Estimates from a network trained on simulations for materials that may not exist (not first-principles results):

formula  symmetry  method  remark  result
Fe<sub>6</sub>Cu<sub>2</sub>Pd intermetallic  C2  ML-DFT (PBEsol)  -  phonon-limited resistivity at 300 K 6.9 μΩ cm
Rb<sub>2</sub>RuONCl<sub>5</sub>  Pnma  ML-r²SCAN+rVV10  -  hole mass 12.7 m_e
BaPtO3(1 3 1)  C2/c  an ML model of the study of adsorption in HSE06 (starting from r²SCAN's structures)  -  adsorption energy of NH3 by HSE06 -1.59 eV
Ta<sub>3</sub>N<sub>5</sub> (011) (pseudobrookite structure)/Pb (001) interface  -  ML-r²SCAN+rVV10 with HSE06 band edges  -  electron barrier 0.00 eV
a-Co–Nb–B (60 at.% Co, 23 at.% Nb and 17 at.% B)  -  ML-DFT (r2SCAN)  a learned potential made the glass; the modulus is about 15% above a fully relaxed glass's  Young's modulus 179 GPa
amorphous Al71B17Ti12 oxide  -  ML-DFT (r2SCAN)  a learned potential made the glass  static dielectric constant 9.0
La<sub>5</sub>Pd intermetallic  P4/mmm  ML-DFT (PBEsol)  -  bulk modulus 33.5 GPa
K<sub>2</sub>HfW<sub>2</sub>TeO<sub>12</sub>(101)  C2/m  ML-DFT (r2SCAN)  -  ionization energy 5.62 eV